| compound | space group | case | functional | remark | result |
|---|---|---|---|---|---|
| LiAlP2S6 | Pmmn | - | ML-r²SCAN and r²SCAN+rVV10 | - | static k value 8 |
| CaMg₂As₂ | P-1 | antisite Ca on the Mg sublattice, Δμ at the growth limit of lowest defect ΔHf | ML-r²SCAN with HSE06 band edges | further charges may be stable | formation energy (EF = Eg/2) 0.5 eV |